# Neural-network predictions (not first-principles results)

formula, symmetry, functional, remark, result
Fm-3m PbF2(110) on R-3m KErS2(10-14), -, ML-r2SCAN+rVV10, this method failed a lab check, work of separation 0.88 J/m^2
Au9Al7Ti3Mg2La, Cm, ML-r²SCAN, -, resistivity ρ at 300 K 59 μΩ·cm
Cs3PS4, Cmc21, ML-r2SCAN+rVV10, without LO-TO splitting, highest Γ-point phonon frequency 551 1/cm
PdBi2 on an AlGaN2 (10-10) substrate, -, ML-r2SCAN with HSE06 band edges, this method failed a lab check, Schottky barrier Φn 2.05 eV
hexagonal LaCu2 (10-11)/hexagonal Ru (10-10), -, ML-r2SCAN+rVV10, this method failed a lab check, work of separation 3.71 J/m^2
"non-crystalline hafnium lanthanum boron scandium oxide (La/(Hf+La+B+Sc) = 0.13, B/(Hf+La+B+Sc) = 0.12, Sc/(Hf+La+B+Sc) = 0.08)", -, ML-r2SCAN+rVV10, a learned potential made the glass, dens. 7.97 g/cm³
"non-crystalline Te-Ge-Sn (25 at.% Ge and 8 at.% Sn, balance Te)", -, ML-r2SCAN+rVV10, a learned potential made the glass, E 22.8 GPa
Fe8MoW3, P3m1, ML-r²SCAN, -, resistivity ρ at 300 K 62 μΩ·cm
cubic AlAs (110)/monoclinic TaON (100), -, ML-r2SCAN+rVV10, this method failed a lab check, work of separation 1.08 J/m^2
"non-crystalline Te-Ge-As (37 at.% Ge and 12 at.% As, balance Te)", -, ML-r2SCAN with HSE06's shift, a learned potential made the glass; this method failed a lab check, predicted band gap energy by the Tauc method 0.46 eV
CaSi on AlSb(001), -, ML-r²SCAN, -, interfacial energy γ -0.16 J/m^2
Mg2Ba2B2TeO10, Cmce, ML-r²SCAN, -, B0 105 GPa
monolayer α-In2Se3 (tetrahedral In down) on TiN(110), -, ML-r2SCAN+rVV10 with HSE06 band edges, this method failed a lab check, Schottky barrier Φn 0.26 eV
β-Co (100)/trigonal Si3N4 (10-10), -, ML-r2SCAN+rVV10, this method failed a lab check, work of separation 2.59 J/m^2
Ga2Ca3Ge3O12, Ia-3d, ML-r²SCAN, -, electron band mass 0.37 m_e
R-3m Ba3Nb2O8(01-12) on Pm-3m KMgF3(100), -, ML-r2SCAN+rVV10 with HSE06 band edges, -, valence band discontinuity ΔEv (positive if higher in Ba3Nb2O8) 2.32 eV